crystal; symmetry; method; formation energy [eV per atom]
Ir2PZn9; No. 123; ML-r2SCAN; -0.2
SnRhMnSi2; No. 119; ML-r2SCAN; -0.3
Ba2Hf10Bi2SO24; No. 15; ML-r2SCAN; -3.4
CaB2O4; No. 15; ML-r2SCAN; -2.9